Crystal	Symmetry	Method	Work function Φ [eV]
(001) Cu7Pt4Bi surface	P4/mmm	ML-r2SCAN	4.17